Learned estimates of DFT results (not calculations).

## Zr₅Al₃C(0001) on TaVO₅(100)
ML-r2SCAN+rVV10 with HSE06 band edges results
remark: this method failed a lab check
electron injection barrier: 0.03 eV

## Pnma MoGe2(001) on Amm2 SrNb6O16(010)
ML-r2SCAN+rVV10 with HSE06 band edges results
remark: this method failed a lab check
electron injection barrier: 0.14 eV

## Rh(110) on tetragonal BaTiO₃(100)
ML-r2SCAN+rVV10 with HSE06 band edges results
remark: this method failed a lab check
electron injection barrier: 0.51 eV

## Fd-3m TiW(110) [bcc (110)] on P-3m1 HfS2(0001)
ML-r2SCAN+rVV10 with HSE06 band edges results
remark: this method failed a lab check
electron injection barrier: 0.24 eV

## Nb(110) on InPS₄(100)
ML-r2SCAN+rVV10 with HSE06 band edges results
remark: this method failed a lab check
electron injection barrier: 1.74 eV

## TiSi₂(010) [Cmcm] on SnNb₂O₆(100)
ML-r2SCAN+rVV10 with HSE06 band edges results
remark: this method failed a lab check
electron injection barrier: 0.49 eV

## Pd₂B(010) on CaBr₂(110)
ML-r2SCAN+rVV10 with HSE06 band edges results
remark: this method failed a lab check
electron injection barrier: 2.60 eV

## MoP(0001) on BaSnO₃(100)
ML-r2SCAN+rVV10 with HSE06 band edges results
remark: this method failed a lab check
electron injection barrier: -0.60 eV

## ScAs(100) on LaScO₃(100)
ML-r2SCAN+rVV10 with HSE06 band edges results
remark: this method failed a lab check
electron injection barrier: 2.27 eV

## Fe₃Al₂Si₄(001) on Rb₂PtS₂(001)
ML-r2SCAN+rVV10 with HSE06 band edges results
remark: this method failed a lab check
electron injection barrier: 1.00 eV

## Cmcm TiSi2(001) on Pnma PbBi2S4(001)
ML-r2SCAN+rVV10 with HSE06 band edges results
remark: this method failed a lab check
electron injection barrier: -0.29 eV

## Pt(111) on Mg₄Nb₂O₉(0001)
ML-r2SCAN+rVV10 with HSE06 band edges results
remark: this method failed a lab check
electron injection barrier: 2.99 eV